Surrogate-model predictions

When the Sn_Cd–V_Cd complex [0] in CdTe [F-43m] (zinc-blende) is calculated with estimated r2SCAN, the diffusion barrier is 1.44 eV.